Surrogate-model predictions

Calculations on MgO(100) (Fm-3m) deposited on ZnIn2Se4(001) (I-4) with ML-predicted r2SCAN+rVV10 yield a work of separation of 0.6 J/m².